- monoclinic RuAg3S8 (space group P2/m): ML-r²SCAN+rVV10 bulk modulus B 79 GPa
- tetragonal Ir2NbTi3 (space group P4mm): ML-r2SCAN meta-GGA modulus of rigidity (G) 86 GPa
- a-SiO2/a-HfO2 interface with Ti–C oxide interlayer (cation ratio 75:25): ML-r2SCAN meta-GGA (remark: a learned potential made the glass; this method failed a lab check; the HfO2 is largely crystalline) change in threshold voltage -0.17 V
- SnGe (space group P21/m), (111) surface: ML-r2SCAN meta-GGA γ_surf 0.8 J/m2